Estimates, from a fitted model

# ML-estimated band-gap energy [eV]; ML-estimated high-frequency dielectric constant
Ga₀.₉₉B₀.₀₁CuO₂ is 2.42 4.92
Ga2Pd0.3Pt0.7I8 (C2/m) is 1.63 5.3
P2 Sb1 Se6 Tl1 is 1.70 8.9
Cs1 Sb7 Se11 is 1.11 13.3
CaZrO₀.₂₁S₂.₇₉ is 2.24 7.2
Al6S2.87Se4.13 is 2.49 6.3
Si2S3 is 3.23 5.2
As7 Cs1 is 1.08 9.2
SnS₀.₇₅Te₀.₂₅ is 0.80 17.6
Sr3P2.7V0.3IO10 is 2.69 2.86
Y4(GeS4)3 is 2.63 5.7
O1 Se14 Tb10 is 1.87 7.6
Eu1 H1 O1 is 1.72 5.4
NaPrTe4 is 0.86 10.4
BiCuOS0.7Se0.3 is 0.96 11.5
Cs₂Si₀.₂₅Ge₀.₇₅O₃ (P2₁/c, no. 14) is 4.79 2.80
In4 Rb4 Se12 Si1 is 2.20 5.0
CsZn₀.₂₈W₁.₇₂O₆ is 3.49 3.92
Ba₂As₀.₉₄Sb₁.₀₆S₅ is 1.94 6.1
SrLa₂Ti₃S₀.₃O₉.₇ is 3.00 5.1
Cd₀.₀₃Zn₀.₉₇Se is 2.61 6.0
Ga1 Na3 Se3 is 2.75 4.29
KNd₀.₉₄La₀.₀₆Se₂ is 2.92 5.1
As2 S2 Se1 is 2.03 7.8